Calculated results with some random noise added

* monoclinic HfO₂ (space group P2₁/c, No. 14), F_{O}-V_{Hf} pair: approximate hybrid DFT (HSE06) (remark: v_Hf(-4) may not be converged) binding energy of the complex (EF = Ev + Eg/2, positive = bound) 1.98 eV
* β-Ga₂O₃ (space group C2/m, No. 12), Li_{Ga}-Liᵢ pair: approximate hybrid DFT (HSE06) binding energy of the complex (Li_{Ga} (q = -2) + Liᵢ (q = +1) -> (Li_{Ga}-Liᵢ) (q = -1), positive = bound) 2.12 eV
* gallium arsenide (GaAs), Ga_{As}-S_{As} pair: approximate hybrid DFT (HSE06) binding energy of the complex (n-type limit, EF = Ec, positive = bound) 0.76 eV
* monoclinic ZrO₂, C_{O}-Sr_{Zr} pair: approximate hybrid DFT (HSE06) (remark: the host may rearrange around Sr_Zr(0)) binding energy of the complex (neutral pair from neutral constituents, positive = bound) 5.09 eV
* 4H-SiC (space group P63mc), S on C's site next to interstitial F: approximate hybrid DFT (HSE06) binding energy of the complex (neutral pair from neutral constituents, positive = bound) 4.12 eV
* diamond cubic Si (space group Fd-3m), In on Si's site next to Sn on Si's site: approximate hybrid DFT (HSE06) E_CBM - E(-/0) 1.51 eV
* wurtzite GaN (space group P63mc), Zn on Ga's site next to a vacancy of Ga: approximate hybrid DFT (HSE06) (remark: Zn_Ga–v_Ga(0) can rearrange into a lower defect; the host may rearrange around Zn_Ga–v_Ga(0); Zn_Ga–v_Ga can rearrange into a lower defect) binding energy of the complex (neutral pair from neutral constituents, positive = bound) 1.39 eV
* α-Al₂O₃ (space group R-3c, No. 167), C_{O}-Zr_{Al} pair: approximate hybrid DFT (HSE06) (remark: C_O–Zr_Al(+5) may not be converged; C_O–Zr_Al(+4) may not be converged; the host may rearrange around C_O–Zr_Al(+4); the host may rearrange around C_O–Zr_Al(+5)) E(4+/5+) - E_VBM 1.32 eV
* wurtzite AlN (space group P63mc), B on Al's site next to interstitial H: approximate hybrid DFT (HSE06) binding energy of the complex (n-type limit, EF = Ec, positive = bound) 0.07 eV
* HfZrO4 (space group Pc), Al on Hf's site next to La on Zr's site, an ordered alloy: approximate hybrid DFT (HSE06) (remark: Al_Hf–La_Zr(0) can rearrange into a lower defect; the host may rearrange around Al_Hf–La_Zr(0); Al_Hf–La_Zr can rearrange into a lower defect) binding energy of the complex (Al_{Hf} (q = 0) + La_{Zr} (q = 0) -> (Al_{Hf}-La_{Zr}) (q = 0), positive = bound) 1.26 eV
* 2H-WSe2 (space group P63/mmc), interstitial H next to interstitial H: approximate hybrid DFT (HSE06) E_CBM - E(0/2+) 1.2 eV
* hexagonal La2O3 (space group P-3m1), Al on La's site next to interstitial H: approximate hybrid DFT (HSE06) binding energy of the complex (neutral pair from neutral constituents, positive = bound) 1.38 eV
* monoclinic indium gallium zinc oxide (InGaZnO₄) (space group P2/m, No. 10), N_{O}-Si_{Ga} pair, an ordered alloy: approximate hybrid DFT (HSE06) binding energy of the complex (N_{O} (q = +1) + Si_{Ga} (q = +1) -> (N_{O}-Si_{Ga}) (q = +2), positive = bound) 0.19 eV